an ML model of a learned potential gives amorphous Te27Se73 a mass density of 4.67 g/cm^3.

an ML model of a learned potential gives a-Si$_{0.6}$Mg$_{0.27}$Sr$_{0.09}$Ti$_{0.04}$O$_{1.64}$ a mass density of 2.68 g/cm^3.

an ML model of a learned potential predicts that amorphous aluminum silicon lanthanum oxynitride (Al$_{0.57}$Si$_{0.35}$La$_{0.08}$O$_{0.927}$N$_{0.499}$) has a mass density of 3.28 g/cm^3.

an ML model of a learned potential predicts that amorphous Si42La35Al23 oxide has a mass density of 4.00 g/cm^3.

an ML model of a learned potential gives amorphous Si71Ta29 oxynitride with 8% N a mass density of 3.70 g/cm^3.

an ML model of a learned potential gives amorphous Al34Ta33Si33 oxide a mass density of 4.11 g/cm^3.

an ML model of a learned potential gives a-S$_{0.61}$As$_{0.24}$Se$_{0.15}$ a mass density of 2.90 g/cm^3.

an ML model of a learned potential predicts that a-S$_{0.43}$Ge$_{0.25}$Te$_{0.19}$As$_{0.13}$ has a mass density of 3.65 g/cm^3.

an ML model of a learned potential predicts that amorphous Ge26S74 has a mass density of 2.27 g/cm^3.

an ML model of a learned potential gives amorphous Si74La22Al4 oxynitride with 31% N a mass density of 3.61 g/cm^3.

an ML model of a learned potential gives amorphous silicon strontium oxynitride (Si$_{0.93}$Sr$_{0.07}$O$_{1.241}$N$_{0.459}$) a mass density of 2.66 g/cm^3.

an ML model of a learned potential gives amorphous Si74Al21Y5 oxynitride with 33% N a mass density of 2.81 g/cm^3.